Surrogate-model predictions for materials that may not exist

* Zn(0001) on SnO2(100) (rutile structure): ML-r²SCAN+rVV10 with HSE06 band edges Schottky barrier height for electrons -0.6 eV